formula & symmetry & method & result \\
\hline
Au$_{6}$SnAl & I4/mmm & ML-r2SCAN & predicted band gap with SOC 0.00 eV \\
TiIr$_{5}$Al$_{4}$ & P4/mmm & ML-r2SCAN & hyperbolic bandwidth 0.000 eV \\